These calculated values have been blurred a little, so none is exact

monoclinic hafnium oxide, Si atom occupying a Hf lattice site neighboring H in an interstitial position (Si_Hf–H_i); approximate HSE; pair binding energy for EF = Ev + Eg/2 (energy cost of separating the pair): 0.51 eV